Estimated by a model fitted to DFT

formula  functional  remark  result
film of tetragonal K2PtCl4(001) on rhombohedral Ga2O3(10-11)  ML-r2SCAN+rVV10  -  separation work 0.42 J/m²
Pm-3n Mo3Si(100) on Fm-3m Ir2P(111)  ML-r2SCAN+rVV10  -  separation work 4.64 J/m²
film of hexagonal GaN(0001)A on trigonal MgBr2(0001)  ML-r2SCAN+rVV10  -  separation work 0.39 J/m²
film of tetragonal ZrO2(101) on GaSe(0001) [P-6m2]  ML-r2SCAN+rVV10  -  separation work 0.48 J/m²
I4/mcm Mo5Si3(100) on Fm-3m Pt(111)  ML-r2SCAN+rVV10  -  separation work 4.87 J/m²
film of tetragonal ZrSiSe(001) on tetragonal Mo2B(211)  ML-r2SCAN+rVV10  -  separation work 1.62 J/m²
Im-3m Li(110) on I4/mmm NbPd3(101)  ML-r2SCAN+rVV10  -  separation work 2.72 J/m²
film of tetragonal ZrH2(101) on tetragonal HfSiO4(110)  ML-r2SCAN+rVV10  this method failed a lab check: work of separation  separation work 0.93 J/m²
P4/nmm TaMoN(001) on P6/mmm YGa2(10-11)  ML-r2SCAN+rVV10  -  separation work 1.43 J/m²
film of cubic ZrB12(111) on hexagonal Ti2AlC(0001)  ML-r2SCAN+rVV10  -  separation work 8.28 J/m²
film of hexagonal TlInS2(0001) on hexagonal MoSe2(0001)  ML-r2SCAN+rVV10  -  separation work 0.23 J/m²
Re(0001) on a rhombohedral MoB2-structured MoB2(01−12) substrate  ML-r2SCAN+rVV10  this method has passed no lab check, and failed one on pairs that react  ideal work of separation (W_sep) 4.27 J/m²
film of orthorhombic Sr2Nb2O7(010) on tetragonal LaSF(001)  ML-r2SCAN+rVV10  -  separation work 0.45 J/m²
C2/m NbTe2(10-1) on P212121 BaGeO3(001)  ML-r2SCAN+rVV10  this method failed a lab check: work of separation  separation work 0.46 J/m²
film of hexagonal NbN(10-10) on cubic TbAs(100)  ML-r2SCAN+rVV10  -  separation work 1.35 J/m²
Fm-3m DyH2(111) on P4/mmm MnPt(101)  ML-r2SCAN+rVV10  -  separation work 2.36 J/m²
film of cubic YB12(100) on tetragonal Si3Ge(112) [diamond structure (110)]  ML-r2SCAN+rVV10  this method failed a lab check: work of separation  separation work 2.4 J/m²
film of cubic GaAs(100) on tetragonal Cu2CdGeSe4(001)  ML-r2SCAN+rVV10  -  separation work 1.15 J/m²
film of orthorhombic Bi2TeO5(100) on orthorhombic NdScO3(100)  ML-r2SCAN+rVV10  -  separation work 1.18 J/m²
film of trigonal ZrTe2(0001) on cubic TiIr3(110)  ML-r2SCAN+rVV10  -  separation work 1.86 J/m²
film of hexagonal ZrTe(11-20) on cubic Ca3SnO(110)  ML-r2SCAN+rVV10  this method failed a lab check: work of separation  separation work 1.37 J/m²
film of tetragonal Ti5Se4(100) on cubic SmRh(110)  ML-r2SCAN+rVV10  -  separation work 1.8 J/m²
Cmcm YSi(111) on F-43m CdTe(110)  ML-r2SCAN+rVV10  this method failed a lab check: work of separation  separation work 0.93 J/m²
film of orthorhombic MoGe2(101) on cubic Mo(110)  ML-r2SCAN+rVV10  -  separation work 3.97 J/m²
CuZn(110) on NbSi2(11−21) (C40 structure)  ML-r2SCAN+rVV10  this method has passed no lab check, and failed one on pairs that react  ideal work of separation (W_sep) 2.81 J/m²
film of cubic Mo3Si(100) on tetragonal HfSiS(001)  ML-r2SCAN+rVV10  -  separation work 1.87 J/m²
film of cubic Nb3Ge(111) on tetragonal Gd2BiO2(101)  ML-r2SCAN+rVV10  -  separation work 2.6 J/m²
film of cubic Cu2O(110) on rhombohedral PrAlO3(10-14)  ML-r2SCAN+rVV10  -  separation work 1.23 J/m²
film of cubic MgPd(111) on hexagonal NbB2(0001)  ML-r2SCAN+rVV10  -  separation work 3.48 J/m²
P63/mcm Ti5Si3(10-10) on I-42m Cu2ZnSiTe4(110)  ML-r2SCAN+rVV10  this method failed a lab check: work of separation  separation work 2.4 J/m²
P63/mmc YSF(10-10) on Pnma Nd2S3(101)  ML-r2SCAN+rVV10  -  separation work 0.9 J/m²
film of cubic Sr3SnO(100) on hexagonal AlN(11-20)  ML-r2SCAN+rVV10  this method failed a lab check: work of separation  separation work 2.21 J/m²